Estimated by a model fitted to DFT

3C-SiC (F-43m), B on C's site next to Sb on Si's site; estimated hybrid DFT (HSE06); binding energy E_b (isolated defects minus complex) for neutral pair from neutral constituents 2.62 eV
bixbyite indium oxide (Ia-3, No. 206), Cl interstitial defect complexed with Zr at the In position; surrogate hybrid DFT (HSE06); binding energy E_b (isolated defects minus complex) for Zr_In^{+1} + Cl_i^{+1} → (Zr_In-Cl_i)^{+2} -0.17 eV
α-quartz SiO2 (P3221), F on O's site next to interstitial Na; estimated hybrid DFT (HSE06); binding energy E_b (isolated defects minus complex) for F_O^{-1} + Na_i^{-1} → (F_O-Na_i)^{-2} 0.1 eV
molybdenite (molybdenum disulfide) (P63/mmc, No. 194), Fe interstitial defect complexed with F at the S position; surrogate hybrid DFT (HSE06); binding energy E_b (isolated defects minus complex) for F_S^{-1} + Fe_i^{0} → (F_S-Fe_i)^{-1} 0.93 eV
β-gallium oxide, Zn at the Ga position complexed with La at the Ga position; estimated hybrid DFT (HSE06) (remark: shallow levels aren't counted); trap level E_t − E_v (+1/0) 0.69 eV
tetragonal SrTiO3 (I4/mcm), Re on Sr's site next to interstitial Na; surrogate hybrid DFT (HSE06) (remark: shallow levels aren't counted); trap level E_t − E_v (+1/0) 3.37 eV
diamond-cubic carbon, Br–vacancy pair moving on the C sublattice, singly positive; ML-predicted DFT (r2SCAN); migration barrier 9.13 eV
garnet YAG, migration of the Sb interstitial, singly positive; estimated DFT (r2SCAN); migration barrier 0.85 eV
bcc niobium, Bi–vacancy pair moving on the Nb sublattice; ML-estimated DFT (r2SCAN); migration barrier 1.13 eV
hexagonal lanthanum oxide, Ta at the La position complexed with B at the La position; ML-estimated hybrid DFT (HSE06); binding energy E_b (isolated defects minus complex) for B_La^{0} + Ta_La^{+2} → (B_La-Ta_La)^{+2} 0.7 eV
zincblende boron arsenide, migration of the Si interstitial, net charge 0; ML-estimated DFT (r2SCAN); migration barrier 1.22 eV
zincblende gallium antimonide (F-43m, No. 216), Ni interstitial defect complexed with a N interstitial defect; estimated hybrid DFT (HSE06); binding energy E_b (isolated defects minus complex) for neutral pair from neutral constituents 0.43 eV
alpha-alumina (R-3c, No. 167), Mn at the Al position complexed with Mg at the Al position; ML-estimated hybrid DFT (HSE06); binding energy E_b (isolated defects minus complex) for neutral pair from neutral constituents 2.13 eV
ordered Hf0.5Zr0.5O2 (Pc, No. 7), Ta at the Hf position complexed with In at the Zr position, chemically ordered alloy; ML-predicted hybrid DFT (HSE06); binding energy E_b (isolated defects minus complex) for In_Zr^{-1} + Ta_Hf^{-1} → (In_Zr-Ta_Hf)^{-2} -0.05 eV
2H-tungsten diselenide (P63/mmc, No. 194), Zr at the W position complexed with In at the W position; ML-estimated hybrid DFT (HSE06); binding energy E_b (isolated defects minus complex) for In_W^{-1} + Zr_W^{-1} → (In_W-Zr_W)^{-2} -0.19 eV
zincblende indium phosphide, Si at the In position complexed with Ga at the P position; ML-hybrid DFT (HSE06) (remark: shallow levels aren't counted); trap level E_t − E_v (0/-1) 0.85 eV
hexagonal gallium nitride, Ga-site vacancy complexed with Mg at the Ga position; surrogate hybrid DFT (HSE06) (remark: shallow levels aren't counted); trap depth E_c − E_t (+1/0) 2.61 eV
zincblende zinc sulfide (F-43m, No. 216), Se at the S position complexed with Cl at the S position; estimated hybrid DFT (HSE06); binding energy E_b (isolated defects minus complex) for Fermi energy at mid-gap 0.02 eV
rhombohedral lithium tantalate, migration of the Nb interstitial, singly positive; surrogate DFT (r2SCAN); migration barrier 1.81 eV
tetragonal rutile tin dioxide, P at the Sn position complexed with In at the Sn position; surrogate hybrid DFT (HSE06); binding energy E_b (isolated defects minus complex) for Fermi energy at mid-gap 0.68 eV
fcc gold, Fe–vacancy pair moving on the Au sublattice; ML-estimated DFT (r2SCAN); migration barrier 0.42 eV
wurtzite aluminum nitride, P at the Al position complexed with antisite N on the Al sublattice; ML-estimated hybrid DFT (HSE06) (remark: shallow levels aren't counted); trap level E_t − E_v (+2/+1) 2.09 eV
diamond cubic silicon (Fd-3m, No. 227), substitutional Cl complexed with substitutional Be; ML-predicted hybrid DFT (HSE06); binding energy E_b (isolated defects minus complex) for Be_Si^{-2} + Cl_Si^{+3} → (Be_Si-Cl_Si)^{+1} 3.06 eV
TaC (Fm-3m), Zr migration by the vacancy mechanism, rock-salt, on C's site, paired with a vacancy of C; estimated DFT (r2SCAN); migration barrier 4.01 eV
m-hafnium oxide, Mn interstitial defect complexed with Ca at the Hf position; estimated hybrid DFT (HSE06) (remark: shallow levels aren't counted); trap level E_t − E_v (0/-1) 3.3 eV
hexagonal boron nitride, F interstitial defect complexed with a C interstitial defect; ML-predicted hybrid DFT (HSE06); binding energy E_b (isolated defects minus complex) for C_i^{-2} + F_i^{-1} → (C_i-F_i)^{-3} -0.29 eV
disilicon dinitride oxide (Cmc21, No. 36), W at the Si position complexed with Ti at the Si position; estimated hybrid DFT (HSE06) (remark: shallow levels aren't counted); trap depth E_c − E_t (-1/-2) 0.88 eV
rutile germanium dioxide, Se at the O position complexed with Mg at the Ge position; surrogate hybrid DFT (HSE06); binding energy E_b (isolated defects minus complex) for Mg_Ge^{-2} + Se_O^{0} → (Mg_Ge-Se_O)^{-2} 0.14 eV
cubic gallium phosphide, H interstitial defect complexed with Se at the P position; ML-hybrid DFT (HSE06); binding energy E_b (isolated defects minus complex) for Fermi energy at the conduction band edge 0.8 eV
wurtzite beryllium oxide, O-site vacancy complexed with Sr at the Be position; estimated hybrid DFT (HSE06); binding energy E_b (isolated defects minus complex) for Sr_Be^{0} + V_O^{+1} → (Sr_Be-V_O)^{+1} 3.03 eV
tetragonal zirconia, migration of the Zn interstitial, net charge 0; ML-DFT (r2SCAN); migration barrier 1.28 eV
wurtzite ZnO (P63mc), Ge on Zn's site next to Mg on Zn's site; surrogate hybrid DFT (HSE06); binding energy E_b (isolated defects minus complex) for Ge_Zn^{0} + Mg_Zn^{0} → (Ge_Zn-Mg_Zn)^{0} -0.01 eV